ML-r2SCAN predicts that Sr3P6O6N8 (P-3) has a me* in the ab plane of 0.84 m0.

ML-r2SCAN gives CuZn3O3 (Cm) an imaginary part of the dielectric constant due to interband transitions at 1 eV of 2.06.

ML-HSE06 predicts that a Zn atom occupying an In lattice site (Zn_In) in InAlTe3 (Cc) (remark: further charges may be stable) has a charge-state transition level (-/0) under the CBM of 1.54 eV.

ML-r2SCAN predicts that Ta4AlMg2Sb (P-6m2) has an unscreened Drude plasma energy of 3.20 eV.